Predictions of a model fitted to DFT for possibly hypothetical materials:

We ran ML-r²SCAN on the (111) surface of Mg2Co6C (Fm-3m) and found that its E$_{vac}$ − E$_F$ is 4.47 eV.
When the (103) surface of CeNi2Pt2 (I4/mmm) is calculated with ML-r²SCAN, the E$_{vac}$ − E$_F$ is 3.87 eV.
When Pd2Ga on GaP(001) is calculated with ML-r²SCAN, the γ$_{int}$ is 0.99 J/m².
When an a-Al$_{0.8}$B$_{0.2}$O$_{1.5}$/Si stack is calculated with ML-r2SCAN with hybrid band edges (remark: a learned potential made the glass; this method failed a lab check), the conduction-edge offset (insulator relative to the semiconductor) is 1.84 eV.
We ran ML-r²SCAN on the gold magnesium antimonide Au$_4$MgSb (C2/m) and found that its bare plasma frequency ω$_{pl}$ is 5.88 eV.
We ran ML-r2SCAN+rVV10 on Na$_6$ZnBr$_6$Cl$_2$ (Fm$\bar{3}$m) and found that its modulus of elasticity in shear is 13.7 GPa.
We ran ML-DD-r2SCANH with spin-orbit coupling on the sodium copper sulfide NaCu$_3$S$_2$ (P$\bar{3}$m1) and found that its estimated VBM–CBM gap is 2.39 eV.
When the butter of arsenic(100) surface (P2$_1$2$_1$2$_1$) is calculated with ML-r2SCAN+rVV10, the surface energy is 0.11 J/m².
When the crystalline ZrTiC$_2$–a-ZrO$_2$ interface is calculated with ML-r²SCAN (remark: a learned potential made the glass), the unrelaxed W$_{ad}$ is 2.00 J/m².
When the silver aluminium diselenide(12$\bar{3}$2) surface (R$\bar{3}$m) (from the bulk band edges) is calculated with ML-HSE, the VBM depth below vacuum is 6.24 eV.
We ran ML-r²SCAN on BaO (Fm-3m) and found that its average linear thermal expansivity at T = 300 K is 15.5 ppm/°C.
We ran ML-r2SCAN+rVV10 on a Hf$_5$Te$_4$ (110)/CaTe (100) stack (remark: this method failed a lab check) and found that its interface separation energy is 0.51 J/m².
When AuCu3 on InAlAs2(110) is calculated with ML-r²SCAN, the γ$_{int}$ is 0.84 J/m².
We ran ML-r2SCAN+rVV10 on an AgTcO$_4$ (101)/rhombohedral MoS$_2$ (0001) stack (remark: this method failed a lab check) and found that its interface separation energy is 0.37 J/m².
We ran ML-r²SCAN on intermetallic V$_2$CrRh$_3$ (P$\bar{4}$m2) and found that its modulus of elasticity in shear is 100 GPa.
We ran ML-r2SCAN+rVV10 on AuPPt (R$\bar{3}$m) and found that its estimated VBM–CBM gap is 0.00 eV.
We ran ML-r2SCAN with HSE06 band edges on a P interstitial in In$_3$BP$_4$ (P$\bar{4}$3m) (remark: further charges may be stable) and found that its (1+/0) level relative to the valence band maximum is 0.84 eV.
We ran ML-r²SCAN on amorphous Mo$_{0.82}$Ti$_{0.1}$Y$_{0.08}$ alloy (remark: a learned potential made the glass) and found that its formation energy E$_f$ is 0.30 eV/atom.
We ran ML-r2SCAN+rVV10 on a Ca$_3$PN (110)/InP (100) stack, fit 2 (remark: this method failed a lab check) and found that its interface separation energy is 1.57 J/m².
We ran ML-r²SCAN on C$_{12}$H$_{15}$ClN$_2$O$_2$S (P$\bar{1}$) and found that its hole mass is 10.8 m_0.
When In0.3125Ga0.6875As/In0.5625Al0.4375As0.0625P0.9375 on GaAs(001) is calculated with ML-HSE06+SOC (remark: this method failed a lab check), the conduction band offset (second layer relative to the first layer) is 0.53 eV.
We ran ML-r2SCAN+rVV10 on K$_3$TaSSe$_3$ (R3m) and found that its electron band mass is 1.60 m_0.
When V (110) on an orthorhombic perovskite-structured LaInO$_3$ (001) substrate is calculated with ML-r2SCAN+rVV10 with HSE06 band edges, the n-type barrier height is 0.61 eV.
When a-Te$_{0.51}$Ti$_{0.24}$As$_{0.17}$Se$_{0.08}$ is calculated with ML-r2SCAN+rVV10 (remark: a learned potential made the glass), the formation energy E$_f$ is -0.34 eV/atom.